Surrogate-model predictions

* Pca21 HfO2(110) on R-3m SrZrN2(10-14): ML-estimated r²SCAN+rVV10 work of separation 2 J/m²
* hexagonal WN(0001) on top of hexagonal Nb5N6(0001): ML-estimated r²SCAN+rVV10 work of separation 3.8 J/m²
* Pnma Ni3B(010) on P-31c Ti6O(0001): ML-estimated r²SCAN+rVV10 work of separation 5.72 J/m²
* 3C-Ag(111) on top of cubic Nb3Sn(110): ML-estimated r²SCAN+rVV10 work of separation 2.89 J/m²
* hexagonal CdS(10-10) on top of tetragonal BaAl2Te4(100): ML-estimated r²SCAN+rVV10 work of separation 0.28 J/m²
* Fm-3m NiSi2(110) on P63mc ZnO(11-20): ML-estimated r²SCAN+rVV10 (remark: this method failed a lab check: work of separation) work of separation 1.37 J/m²
* cubic ScB12(111) on top of hexagonal SrPd5(11-21): ML-estimated r²SCAN+rVV10 work of separation 3.57 J/m²
* tetragonal CuInSe2(110) on top of monoclinic As2S3(010): ML-estimated r²SCAN+rVV10 work of separation 0.32 J/m²